These calculated values have been blurred a little, so none is exact

approximate HSE06 predicts that the H interstitial with W on the Hf sublattice as its nearest neighbour in HfZrO4 [Pc] (an ordered alloy) (remark: some electrons of W_Hf–H_i(-3) may be the host's own; some electrons of W_Hf–H_i(-5) may be the host's own; W_Hf–H_i(-5) may not be converged; the host may rearrange around W_Hf–H_i(-5)) has a -3/-5 charge-state transition energy above the VBM of 4.9 eV.